A fitted model's guesses for possibly hypothetical materials (not simulated directly).

With ML-r²SCAN+rVV10 with HSE06 band edges, we obtain for P-62m Yb3Si5(10-10) on Pnnm FeN2(010) (remark: this method failed a lab check) a hole barrier height of 1.22 eV.

Calculations on hexagonal Sc5Si3(10-10)/orthorhombic GeS(100) with ML-r²SCAN+rVV10 with HSE06 band edges (remark: this method failed a lab check) yield a hole barrier height of 1.06 eV.

Calculations on P63/mmc Tc(0001) on I-42d CuGaTe2(110) with ML-r²SCAN+rVV10 with HSE06 band edges (remark: this method failed a lab check) yield a hole barrier height of 0.71 eV.

Calculations on P-6m2 TaN(10-10) on Fm-3m SrO(100) with ML-r²SCAN+rVV10 with HSE06 band edges (remark: this method failed a lab check) yield a hole barrier height of 0.89 eV.

Calculations on fcc Ag(110)/cubic Li2S(111) with ML-r²SCAN+rVV10 with HSE06 band edges (remark: this method failed a lab check) yield a hole barrier height of 2.51 eV.

With ML-r²SCAN+rVV10 with HSE06 band edges, we obtain for CrB-type TaB(010)/cubic ScN(100) (remark: this method failed a lab check) a hole barrier height of 1.00 eV.

Calculations on Fd-3m ScNi2(100) on Pm-3m LaAlO3(100) with ML-r²SCAN+rVV10 with HSE06 band edges (remark: this method failed a lab check) yield a hole barrier height of 4.04 eV.

With ML-r²SCAN+rVV10 with HSE06 band edges, we obtain for cubic VH2(111)/hexagonal BaAgSb(11-20), fit 3 (remark: this method failed a lab check) a hole barrier height of 0.01 eV.

With ML-r²SCAN+rVV10 with HSE06 band edges, we obtain for cubic ScPt3(110)/orthorhombic InGaN2(110) [wurtzite (10-10)] (remark: this method failed a lab check) a hole barrier height of 1.47 eV.

Calculations on B2 HoMg(100)/cubic AlAs(100), fit 2 with ML-r²SCAN+rVV10 with HSE06 band edges (remark: this method failed a lab check; 4f levels left out) yield a hole barrier height of 1.21 eV.

With ML-r²SCAN+rVV10 with HSE06 band edges, we obtain for hexagonal Hf(0001)/hexagonal AlN(0001)A (remark: this method failed a lab check) a hole barrier height of 2.95 eV.

With ML-r²SCAN+rVV10 with HSE06 band edges, we obtain for fcc Ag(111)/rhombohedral CrCl3(0001) (remark: this method failed a lab check) a hole barrier height of 3.19 eV.

With ML-r²SCAN+rVV10 with HSE06 band edges, we obtain for hexagonal Pt2Si3(0001)/spinel ZnCr2O4(110) (remark: this method failed a lab check) a hole barrier height of 2.36 eV.

Calculations on perovskite Ti3AlC(100)/tetragonal ZnSnP2(110) with ML-r²SCAN+rVV10 with HSE06 band edges (remark: this method failed a lab check) yield a hole barrier height of 0.94 eV.

With ML-r²SCAN+rVV10 with HSE06 band edges, we obtain for Pm-3m NdZn(110) on Pnma LaGaO3(110) (remark: this method failed a lab check; 4f levels left out) a hole barrier height of 3.99 eV.

With ML-r²SCAN+rVV10 with HSE06 band edges, we obtain for monoclinic CuAl(10-1)/orthorhombic Si2N2O(110) (remark: this method failed a lab check) a hole barrier height of 3.02 eV.